Surrogate-model predictions

Q: What does ML-estimated r2SCAN+rVV10 give for cubic calcium (111) grown on benitoite-type BaTiSi3O9 (0001) (remark: this method failed a lab check: work of separation)?
A: The W_sep is 1.71 J m⁻².

Task: estimate the ML-estimated r2SCAN+rVV10 result for pyrochlore bismuth ruthenate (111) grown on thortveitite-type indium disilicate (010) (remark: this method failed a lab check: work of separation).
Answer: W_sep 1.59 J m⁻²

Q: What does ML-estimated r2SCAN+rVV10 give for P63/mcm Zr5Ge3(10-10) on Pa-3 FeS2(100) (remark: this method failed a lab check: work of separation)?
A: The W_sep is 2.98 J m⁻².

Task: estimate the ML-estimated r2SCAN+rVV10 result for cubic Pd16S7 (110) grown on tetragonal Nb3B2 (110).
Answer: W_sep 4.25 J m⁻²

Q: What does ML-estimated r2SCAN+rVV10 give for antifluorite diiridium phosphide (110) grown on cubic Co2MnSi (110)?
A: The W_sep is 4.72 J m⁻².

Q: What does ML-estimated r2SCAN+rVV10 give for hexagonal zirconium (0001) grown on cubic silicon (100) (remark: this method failed a lab check: work of separation)?
A: The W_sep is 3.61 J m⁻².

Task: estimate the ML-estimated r2SCAN+rVV10 result for F-43m CdSe(110) on P-1 HfZrO4(001) [baddeleyite (001)].
Answer: W_sep 0.57 J m⁻²

Q: What does ML-estimated r2SCAN+rVV10 give for antiperovskite Ti3AlC (100) grown on thortveitite-type lutetium pyrosilicate (110) (remark: this method failed a lab check: work of separation)?
A: The W_sep is 1.4 J m⁻².